Q: What does ML-RPBE give for a (110) slab of La3 O6 Sc1 [Cmc2₁, No. 36]?
A: The RPBE adsorption energy of O is 1.75 eV.

Q: What does ML-r2SCAN give for the (01-15) surface of Ag3TiF7 [R3m]?
A: The γ_surf is 0.40 J m⁻².

Q: What does ML-r²SCAN+rVV10 with HSE06 band edges give for the interface between RuAl(110) and bixbyite-structured In₂O₃(110)?
A: The Φ_Bn is -0.36 eV.

Q: What does ML-r2SCAN give for Hg1 Ni8 Sc3 [R3m, No. 160]?
A: The compression modulus is 159 GPa.